Estimated by a model fitted to DFT

Task: estimate the ML-HSE06 result for a S atom occupying a Si site next to a F_i interstitial in 4H-SiC.
Answer: binding energy for S_Si(0) + F_i(-1) → S_Si–F_i(-1) 0.76 eV

Task: estimate the ML-predicted HSE06 result for the nearest-neighbour pair of Re on the Hf sublattice and an interstitial F atom in m-HfO2.
Answer: binding energy (Fermi level at the conduction band's bottom) -0.3 eV